Estimated by a model fitted to DFT

At the estimated r²SCAN+rVV10 level, a Ce(111) coating on LiTaO3(10−10) (remark: this method failed a lab check: a work of adhesion's change between two substrates) shows a work of separation of 1.86 J/m².

At the estimated r²SCAN+rVV10 level, P63/mmc Re(0001) on Pm-3m PrMg(100) shows a work of separation of 3.13 J/m².

According to estimated r²SCAN+rVV10, Fd-3m ZrW2(100) on Pnma Sr2Sn(001) (remark: this method failed a lab check: work of separation) has a work of separation of 2.05 J/m².

According to estimated r²SCAN+rVV10, P4/mmm BaNb4O6(100) on P63/mmc PtSn(10-10) has a work of separation of 2.19 J/m².

At the estimated r²SCAN+rVV10 level, half-Heusler YNiSb(110) deposited on rhombohedral RbSmS2(10-14) shows a work of separation of 0.99 J/m².

At the estimated r²SCAN+rVV10 level, cubic HfPdSn(100) deposited on cubic CdSe(100) shows a work of separation of 1.93 J/m².

At the estimated r²SCAN+rVV10 level, α-Al(111) deposited on B2 HoHg(111) shows a work of separation of 2.08 J/m².

At the estimated r²SCAN+rVV10 level, a Pt3Sn(111) coating on anatase-type TiO2(001) (remark: this method failed a lab check: a work of adhesion's change between two substrates) shows a work of separation of 0.89 J/m².